# Values estimated by a neural network for real and hypothetical materials

According to ML-DFT (r2SCAN), Eu6Zn22Pd (Fm-3m) has an estimated E_gap of 0.00 eV. According to ML-DFT (r2SCAN), Ba2Cu5Al5 (Amm2) has an estimated E_gap of 0.00 eV. According to ML-DFT (r2SCAN), YPdAl2 (R-3m) has an estimated E_gap of 0.00 eV. At the ML-DFT (r2SCAN) level, Y6PdGa2N (P21/c) shows an estimated E_gap of 0.00 eV. At the ML-r2SCANh level, Tm3Mn3In3Bi4As3Au3 (P2_1/c) (remark: 4f levels left out) shows an estimated E_gap of 0.19 eV. According to ML-DFT (r2SCAN), Sc5P3 (P6_3/mcm) has an estimated E_gap of 0.00 eV. At the ML-r2SCAN+rVV10 level, MnGa2F6 (P-1) shows an estimated E_gap of 3.13 eV. At the ML-r2SCAN+rVV10 level, ScZrF7 (P21) shows an estimated E_gap of 6.53 eV.